# ML estimates for known or invented materials

Al2Se2S [R3m] / ML-r²SCAN+rVV10 / elastic tensor component C11: 121 GPa
TaGaB [Pm] / ML-r²SCAN / elastic tensor component C11: 365 GPa
K2Te3F8(IF3)4 [P-1] / ML-r²SCAN / elastic tensor component C11: 28 GPa
Ca2MgIn3 [R-3m] / ML-r²SCAN / elastic tensor component C11: 76 GPa
Rh₂Ga₂Ge [P3̄m1, No. 164] / ML-r²SCAN / elastic tensor component C11: 222 GPa
YbRh₂Al₉ [P6/mmm, No. 191] / ML-r²SCAN / elastic tensor component C11: 167 GPa
ZrNb₅As₂P₂ [P31m, No. 157] / ML-r²SCAN / elastic tensor component C11: 279 GPa
Ba₂PtAgIn₄ [R3m, No. 160] / ML-r²SCAN / elastic tensor component C11: 82 GPa
Ru₆AuGa [Pm3̄, No. 200] / ML-r²SCAN / elastic tensor component C11: 407 GPa
Ba₃La₂WO₉ [P3̄m1, No. 164] / ML-r²SCAN / elastic tensor component C11: 187 GPa
YAgAs₂ [I4/mmm, No. 139] / ML-r²SCAN / elastic tensor component C11: 152 GPa
InSc(BF₄)F₂ [P1, No. 1] / ML-r²SCAN+U+rVV10 / elastic tensor component C11: 34 GPa
MnBeAl₂ [P4/mmm, No. 123] / ML-r²SCAN / elastic tensor component C11: 206 GPa
HfTa₂Ru₃ [P4/mmm, No. 123] / ML-r²SCAN / elastic tensor component C11: 362 GPa
MnNb₂In₂CuS₃O₄ [Fm3̄m, No. 225] / ML-r²SCAN+rVV10 / elastic tensor component C11: 199 GPa
CaAg₂S₂ [I4₁/amd, No. 141] / ML-r²SCAN+rVV10 / elastic tensor component C11: 84 GPa